1L TiS3 on an As(0001) electrode / ML-r²SCAN+rVV10 / unrelaxed work of separation W_sep 0.32 J m⁻²
Ir2 P2 Zr1 in No. 63 / ML-r²SCAN / predicted band gap Eg 0.00 eV
yttrium scandate in No. 11 / ML-r²SCAN (remark: without LO-TO splitting) / highest phonon wavenumber at q = 0 (without LO–TO splitting) 685 1/cm
Ir3 Sc1 in No. 139, V_Sc migration, path: the easiest / ML-r²SCAN on a learned potential's paths / migration energy barrier 1.76 eV
YSc4Te3As3 in P3m1, (10-10) surface / ML-r²SCAN / work function 4.73 eV
Cs2S(101)/Si(111) / ML-r²SCAN+rVV10 with HSE06 band edges / valence band step from Si to Cs2S -0.98 eV
Au1 O1 in No. 62 / ML-r²SCAN, quasi-harmonic to first order / r²SCAN orientation-averaged coefficient of linear thermal expansion at 300 K 8.5 ×10⁻⁶ K⁻¹
K2B12F12 in C2/c, F migration by the interstitial mechanism, charge: -1, path: the easiest / ML-HSE06 on a learned potential's paths / migration energy barrier 0.50 eV
silver metagermanate in No. 2, (100)-oriented surface / ML-r²SCAN / E_vac − E_VBM 5.79 eV
Zr3GeTe4 in R3m / ML-GW (G0W0 from HSE06) / predicted band gap Eg 0.15 eV
Na3 Se6 Ti1 Y2 in No. 164, selenium vacancy / ML-DD-RSH-CAM (remark: further charges may be stable) / (0/-) charge transition level above the VBM 2.49 eV
Cr1 Mo2 Rh9 in No. 123 / ML-r²SCAN / rigidity modulus 155 GPa